Estimated by a model fitted to DFT

[ML-predicted r²SCAN+rVV10] TiGa3(001)/Nb5Te4(110) interface: work of separation = 1.5 J/m²
[ML-predicted r²SCAN+rVV10] Hf5Te4(110)/LaCuO3(10-14) interface: work of separation = 3.3 J/m²
[ML-predicted r²SCAN+rVV10] P6/mmm YSi2(10-10) on Fm-3m Ag(110): work of separation = 1.8 J/m²
[ML-predicted r²SCAN+rVV10] Ta2C(01-11)/TiH2(112) interface: work of separation = 3 J/m²
[ML-predicted r²SCAN+rVV10] R-3 ScCl3(0001) on R-3m RbNdO2(0001): work of separation = 0.3 J/m²
[ML-predicted r²SCAN+rVV10] Ru(0001) on BN(110) (zinc blende structure) (remark: this method failed its lab check): work of separation = 2.1 J/m²
[ML-predicted r²SCAN+rVV10] P63/mmc C(0001) on P6222 TaGe2(0001): work of separation = 0.7 J/m²
[ML-predicted r²SCAN+rVV10] Pm-3m ThRh3(100) on P21/c BaO2H2(001) (remark: this method failed a lab check: work of separation): work of separation = 1.1 J/m²